Estimates, from a fitted model

# ML-estimated band gap [electronvolts]; ML-estimated thermal conductivity [W/(m K)]
Sn₀.₉₉Si₀.₀₁Se is 0.89 1.46
BaSc₂Fe₂O₇ is 2.14 3.99
KSrBi₅O₉ is 2.80 0.99
Hg₄Sb₂I₃ is 1.47 0.414
RbSmSiSe₄ is 2.60 0.85
MgSnO3 is 4.58 11.5
Ga₁.₉₈Al₀.₀₂Se₃ is 2.23 1.79
C₇H₇Co₀.₇Mg₀.₃NO₆ is 2.80 2.39
Pb₀.₉Bi₀.₁Te₀.₅₅Se₀.₃₅S₀.₁ is 0.22 0.67
KCaAs₃O₉ is 4.80 2.30
KLi2Sb is 1.49 2.96
Li₃As₀.₀₅N₀.₉₅ is 2.16 5.6
Ca₂.₉₆La₁.₀₄Bi₃ is 0.09 1.29
MnCl₁.₄Br₀.₆O₆ is 3.07 1.67
RbLi₂TeO₆ is 3.76 1.89
AlAs0.5Sb0.5 is 1.69 23.2